Machine-learning estimates, not calculations

crystalline InGaZnO4, with Ga and Zn ordered in rows, substitutional Re on the Ga site next to Hf at a site normally held by Zn by ML-HSE06 => pair binding energy at total charge +4 -1.04 eV
wurtzite GaN, P substituting for N adjacent to Te on the N sublattice by ML-estimated HSE06 => binding energy of the pair in charge state +3 0.67 eV
polar orthorhombic HfO2, nearest-neighbour configuration of Mn substituting for Hf and the Ni interstitial by ML-predicted HSE06 => binding energy associated with Mn_Hf(+1) + Ni_i(+3) → Mn_Hf–Ni_i(+4) 0.22 eV
zinc-blende AlAs, nearest-neighbor pair of a magnesium atom occupying an aluminum site and a Cl_As substitution by ML-HSE06 => binding energy (positive if they attract) (between neutral defects) 2.49 eV
GaSb-I, Li atom at an interstitial site beside Ti replacing a Ga atom by surrogate HSE06 => charge-neutral pair binding energy 0.04 eV
α-quartz GeO2, nearest-neighbour pair of substitutional Hf on the Ge site and substitutional C on the O site by estimated HSE06 => association energy for C_O(-1) + Hf_Ge(0) → C_O–Hf_Ge(-1) 0 eV
h-BN, one Al atom in place of a host B atom with the Fe-on-B substitution as its nearest neighbour by ML-predicted HSE06 => binding energy associated with Al_B(0) + Fe_B(0) → Al_B–Fe_B(0) 0.22 eV
monoclinic ZrO2, Ta on Zr's site next to Ti on Zr's site by surrogate HSE06 => binding energy (positive if they attract) (Ta_Zr(0) + Ti_Zr(-1) → Ta_Zr–Ti_Zr(-1)) 0.09 eV
zinc-blende BAs, one N atom in place of a host As atom directly beside Mn at a site normally held by B by estimated HSE06 => binding energy (positive if they attract) (Mn_B(0) + N_As(0) → Mn_B–N_As(0)) 1.08 eV
diamond-cubic Ge (Fd-3m), Cu atom occupying a Ge site paired with Zn in place of one Ge atom by ML-estimated HSE06 => E_B (neutral) 0.58 eV
corundum (Al2O3), empty Al lattice site adjacent to Se at a site normally held by O by surrogate HSE06 => binding energy (positive if they attract) (Se_O(+2) + v_Al(+1) → Se_O–v_Al(+3)) 6.16 eV
fluorite CaF2, nearest-neighbour configuration of an extra H atom between lattice sites and one N atom in place of a host F atom by surrogate HSE06 => binding energy (positive if they attract) (N_F(-2) + H_i(+1) → N_F–H_i(-1)) 3.95 eV